Cs4OSb2Cl12 (space group C2/m)'s ML-estimated band gap is 3.54 electron-volts.
# ML-estimated lattice parameter of HfAs2 (Fd-3m): 6.6 angstroms
ML-estimated thermal conductivity κ [TaVTe2] = 2.47 W/(m K)
Q: What is the ML-estimated elastic constant C11 of Mn3.1Ge0.9?
A: 118 gigapascals.
Likewise, Ge7Cl2F12 possesses an ML-estimated enthalpy of formation of -2.0 eV/at..
% EuSiAg2S4: ML-estimated bandgap = 1.85 eV
- CsHoS3Zn: ML-estimated bandgap ~ 3.40 eV
SrGd2PdO5 (P4/mbm) datasheet
ML-estimated lattice parameter a (typ.): 5.79 Å
Example 2.3. Ni4Sn3Sb9 has an ML-estimated bulk modulus of 100 GPa.
At ambient conditions the ML-estimated fundamental band gap of Li2Si2Te5 is 2.4 electron-volts.
Specification: ML-estimated formation enthalpy of Nb8Te7, -0.44 eV per atom
At room temperature the ML-estimated band gap of Ge0.2Sn0.8S is approximately 1.46 eV.